Learned estimates of DFT results for materials that may not exist (not simulated directly).

ML-HSE06 + SOC predicts that the Cd<sub>0.6875</sub>Mg<sub>0.3125</sub>S<sub>0.4375</sub>Se<sub>0.5625</sub>/Hg<sub>0.125</sub>Zn<sub>0.375</sub>Mg<sub>0.5</sub>Se heterojunction, pseudomorphic on InP(001) (remark: this method failed a lab check) has a valence band offset ΔE<sub>v</sub> (positive if lower in Hg<sub>0.125</sub>Zn<sub>0.375</sub>Mg<sub>0.5</sub>Se) of -0.17 eV.

ML-HSE06 + SOC predicts that the MgS<sub>1−x</sub>Te<sub>x</sub> (x = 0.25)/magnesium selenide heterojunction, pseudomorphic on InP(001) (remark: this method failed a lab check) has a valence band offset ΔE<sub>v</sub> (positive if lower in MgSe) of 0.61 eV.

ML-HSE06 + SOC predicts that In0.1875Al0.125Ga0.6875As/In0.5625Al0.4375As on AlAs0.8125Sb0.1875(001) (remark: this method failed a lab check) has a valence band offset ΔE<sub>v</sub> (positive if lower in In<sub>0.5625</sub>Al<sub>0.4375</sub>As) of 0.09 eV.

ML-HSE06 + SOC predicts that the GaAs<sub>1−x</sub>Sb<sub>x</sub> (x = 0.375)/Al<sub>0.5</sub>Ga<sub>0.5</sub>As<sub>0.5</sub>Sb<sub>0.5</sub> heterojunction, pseudomorphic on AlAs<sub>0.25</sub>Sb<sub>0.75</sub>(001) (remark: this method failed a lab check) has a valence band offset ΔE<sub>v</sub> (positive if lower in Al<sub>0.5</sub>Ga<sub>0.5</sub>As<sub>0.5</sub>Sb<sub>0.5</sub>) of 0.26 eV.

ML-HSE06 + SOC gives the In<sub>x</sub>Al<sub>1−x</sub>P (x = 0.6875)/Al<sub>x</sub>Ga<sub>1−x</sub>As (x = 0.125) heterojunction, pseudomorphic on In<sub>0.82</sub>Al<sub>0.18</sub>As(001) (remark: this method failed a lab check) a valence band offset ΔE<sub>v</sub> (positive if lower in Al<sub>0.125</sub>Ga<sub>0.875</sub>As) of -0.56 eV.

ML-HSE06 + SOC gives the GaAs<sub>1−x</sub>Sb<sub>x</sub> (x = 0.9375)/ZnSe<sub>1−x</sub>Te<sub>x</sub> (x = 0.9375) heterojunction, pseudomorphic on In<sub>0.1875</sub>Al<sub>0.8125</sub>P(001) (remark: this method failed a lab check) a valence band offset ΔE<sub>v</sub> (positive if lower in ZnSe<sub>0.0625</sub>Te<sub>0.9375</sub>) of 0.86 eV.

ML-HSE06 + SOC predicts that the AlAs<sub>0.5</sub>P<sub>0.3125</sub>Sb<sub>0.1875</sub>/magnesium sulfide heterojunction, pseudomorphic on ZnSe(001) (remark: this method failed a lab check) has a valence band offset ΔE<sub>v</sub> (positive if lower in MgS) of 2.49 eV.

ML-HSE06 + SOC predicts that the Hg<sub>x</sub>Zn<sub>1−x</sub>Te (x = 0.375)/MgSe<sub>1−x</sub>Te<sub>x</sub> (x = 0.5625) heterojunction, pseudomorphic on CdS<sub>0.1875</sub>Te<sub>0.8125</sub>(001) (remark: this method failed a lab check) has a valence band offset ΔE<sub>v</sub> (positive if lower in MgSe<sub>0.4375</sub>Te<sub>0.5625</sub>) of 1.05 eV.

ML-HSE06 + SOC gives the In<sub>0.5625</sub>Al<sub>0.125</sub>Ga<sub>0.3125</sub>As/GaAs<sub>1−x</sub>Sb<sub>x</sub> (x = 0.5) heterojunction, pseudomorphic on InP(001) (remark: this method failed a lab check) a valence band offset ΔE<sub>v</sub> (positive if lower in GaAs<sub>0.5</sub>Sb<sub>0.5</sub>) of -0.44 eV.

ML-HSE06 + SOC predicts that the In<sub>0.4375</sub>Ga<sub>0.5625</sub>As<sub>0.5625</sub>P<sub>0.4375</sub>/magnesium sulfide heterojunction, pseudomorphic on GaAs(001) (remark: this method failed a lab check) has a valence band offset ΔE<sub>v</sub> (positive if lower in MgS) of 2.41 eV.

ML-HSE06 + SOC predicts that the indium arsenide/In<sub>0.9375</sub>Al<sub>0.0625</sub>As<sub>0.8125</sub>Sb<sub>0.1875</sub> heterojunction, pseudomorphic on In<sub>0.375</sub>Al<sub>0.625</sub>As(001) (remark: this method failed a lab check) has a valence band offset ΔE<sub>v</sub> (positive if lower in In<sub>0.9375</sub>Al<sub>0.0625</sub>As<sub>0.8125</sub>Sb<sub>0.1875</sub>) of -0.22 eV.

ML-HSE06 + SOC predicts that the GaAs<sub>0.625</sub>P<sub>0.125</sub>Sb<sub>0.25</sub>/In<sub>0.5</sub>Al<sub>0.5</sub>As<sub>0.5625</sub>P<sub>0.4375</sub> heterojunction, pseudomorphic on GaAs(001) (remark: this method failed a lab check) has a valence band offset ΔE<sub>v</sub> (positive if lower in In<sub>0.5</sub>Al<sub>0.5</sub>As<sub>0.5625</sub>P<sub>0.4375</sub>) of 0.69 eV.

ML-HSE06 + SOC gives In0.8125Al0.1875As/In0.5625Ga0.4375As on GaAs(001) (remark: this method failed a lab check) a valence band offset ΔE<sub>v</sub> (positive if lower in In<sub>0.5625</sub>Ga<sub>0.4375</sub>As) of -0.02 eV.

ML-HSE06 + SOC gives the In<sub>0.5625</sub>Ga<sub>0.4375</sub>As<sub>0.3125</sub>P<sub>0.6875</sub>/In<sub>x</sub>Ga<sub>1−x</sub>As (x = 0.375) heterojunction, pseudomorphic on InP(001) (remark: this method failed a lab check) a valence band offset ΔE<sub>v</sub> (positive if lower in In<sub>0.375</sub>Ga<sub>0.625</sub>As) of -0.23 eV.

ML-HSE06 + SOC predicts that the Si<sub>1−x</sub>Ge<sub>x</sub> (x = 0.8125)/tin heterojunction, pseudomorphic on Si<sub>0.25</sub>Ge<sub>0.75</sub>(001) (remark: this method failed a lab check) has a valence band offset ΔE<sub>v</sub> (positive if lower in Sn) of -0.28 eV.

ML-HSE06 + SOC predicts that the AlAs<sub>1−x</sub>Sb<sub>x</sub> (x = 0.1875)/Si<sub>1−x</sub>Ge<sub>x</sub> (x = 0.90625) heterojunction, pseudomorphic on InP(001) (remark: this method failed a lab check) has a valence band offset ΔE<sub>v</sub> (positive if lower in Si<sub>0.09375</sub>Ge<sub>0.90625</sub>) of -0.90 eV.

ML-HSE06 + SOC predicts that the GaAs<sub>1−x</sub>P<sub>x</sub> (x = 0.8125)/Hg<sub>x</sub>Mg<sub>1−x</sub>S (x = 0.125) heterojunction, pseudomorphic on GaAs(110) (remark: this method failed a lab check) has a valence band offset ΔE<sub>v</sub> (positive if lower in Hg<sub>0.125</sub>Mg<sub>0.875</sub>S) of 1.85 eV.

ML-HSE06 + SOC gives the In<sub>x</sub>Ga<sub>1−x</sub>As (x = 0.625)/AlAs<sub>1−x</sub>P<sub>x</sub> (x = 0.4375) heterojunction, pseudomorphic on InP(110) (remark: this method failed a lab check) a valence band offset ΔE<sub>v</sub> (positive if lower in AlAs<sub>0.5625</sub>P<sub>0.4375</sub>) of 0.55 eV.

ML-HSE06 + SOC predicts that the AlAs<sub>1−x</sub>Sb<sub>x</sub> (x = 0.1875)/Hg<sub>0.0625</sub>Zn<sub>0.125</sub>Cd<sub>0.8125</sub>Se heterojunction, pseudomorphic on GaAs<sub>0.8125</sub>P<sub>0.1875</sub>(001) (remark: this method failed a lab check) has a valence band offset ΔE<sub>v</sub> (positive if lower in Hg<sub>0.0625</sub>Zn<sub>0.125</sub>Cd<sub>0.8125</sub>Se) of 0.56 eV.

ML-HSE06 + SOC gives the Al<sub>x</sub>Ga<sub>1−x</sub>As (x = 0.6875)/zinc selenide heterojunction, pseudomorphic on InAs(001) (remark: this method failed a lab check) a valence band offset ΔE<sub>v</sub> (positive if lower in ZnSe) of 0.52 eV.

ML-HSE06 + SOC gives the InAs<sub>1−x</sub>P<sub>x</sub> (x = 0.5625)/In<sub>0.4375</sub>Al<sub>0.5625</sub>As<sub>0.5</sub>Sb<sub>0.5</sub> heterojunction, pseudomorphic on InP(001) (remark: this method failed a lab check) a valence band offset ΔE<sub>v</sub> (positive if lower in In<sub>0.4375</sub>Al<sub>0.5625</sub>As<sub>0.5</sub>Sb<sub>0.5</sub>) of -0.48 eV.

ML-HSE06 + SOC predicts that AlSb/InAs0.8125P0.1875 on InP(001) (remark: this method failed a lab check) has a valence band offset ΔE<sub>v</sub> (positive if lower in InAs<sub>0.8125</sub>P<sub>0.1875</sub>) of 0.42 eV.

ML-HSE06 + SOC gives the indium arsenide/In<sub>0.3125</sub>Ga<sub>0.6875</sub>As<sub>0.25</sub>Sb<sub>0.75</sub> heterojunction, pseudomorphic on GaAs(001) (remark: this method failed a lab check) a valence band offset ΔE<sub>v</sub> (positive if lower in In<sub>0.3125</sub>Ga<sub>0.6875</sub>As<sub>0.25</sub>Sb<sub>0.75</sub>) of -0.69 eV.

ML-HSE06 + SOC gives Ge/Si0.0625Ge0.9375 on Si0.5Ge0.5(001) (remark: this method failed a lab check) a valence band offset ΔE<sub>v</sub> (positive if lower in Si<sub>0.0625</sub>Ge<sub>0.9375</sub>) of 0.06 eV.